We used a machine-learned model to estimate what the named method would give for every value below; these are not calculations or measurements. Some random noise has been added.

The estimated HSE06 prediction for the complex binding energy (> 0 is attractive) for neutral pair from neutral constituents of Ru on Y's site next to interstitial Nb in cubic Y2O3 (Ia-3) is 4.0 eV.
With exchange and correlation described by estimated HSE06, the binding energy (neutral pair relative to its separate neutral parts, positive if bound) for one Mo atom adsorbed on the sheet directly beside one As atom in place of a host S atom in monolayer WS2 is 2.05 eV.
For interstitial F next to interstitial W in alpha-SnO (P4/nmm), the estimated HSE06 complex binding energy (neutral defects, positive = bound) is 0.3 eV.
Property: binding energy (positive if bound) for neutral defects; system: the (Cu_i + C_Ti) complex in rutile (TiO2); estimated HSE06 value: 1.5 eV.
Density functional theory with estimated HSE06 puts the binding energy (positive if they attract) (between neutral defects) for a complex of a bismuth atom occupying an yttrium lattice site and interstitial tantalum in cubic yttrium oxide (Ia-3, No. 206) at 2.41 eV.
For reference, the estimated HSE06 pair binding energy for neutral pair from neutral constituents (energy cost of separating the pair) for a calcium-for-germanium substitution complexed with interstitial sodium (Ca_Ge–Na_i) in rutile germanium(IV) oxide (P42/mnm) is about 4.10 eV.
We consider a vacancy of La next to Ga on Al's site in rhombohedral LaAlO3 (R-3c), for which the estimated HSE06 Eb (energy cost of separating the pair) for neutral pair from neutral constituents is -0.6 eV.
Modelling a Hfᵢ-Zr_Ga pair in alpha-gallium mononitride with estimated HSE06, one finds that the pair binding energy (isolated defects minus complex) for neutral pair from neutral constituents is about -0.27 eV.
System: a nearest-neighbor Mo_Ca–Si_F pair in cubic CaF2; functional: estimated HSE06; binding energy (positive if they attract) (between neutral defects): 5.4 eV.
Estimated HSE06 puts the binding energy E_b for neutral defects (positive if bound) for Cr replacing Sn paired with Re replacing Sn in α-tin(II) oxide (#129) at 1.1 eV.
The binding energy Eb (positive if bound) for neutral pair from neutral constituents obtained with estimated HSE06 for P on O's site next to interstitial S in Cu2O (Pn-3m) is about 0.76 eV.
Next is a complex of indium at the hafnium position and an interstitial boron atom (In_Hf–B_i) in HZO (Pc, ordered alloy), where estimated HSE06 puts the binding energy (positive if they attract) (between neutral defects) at 5.2 eV.
Turning to the Ag_i–O_C pair in carbon (Fd-3m, cubic), the estimated HSE06 binding energy E_b for neutral defects (energy cost of separating the pair) amounts to about 5.8 eV.
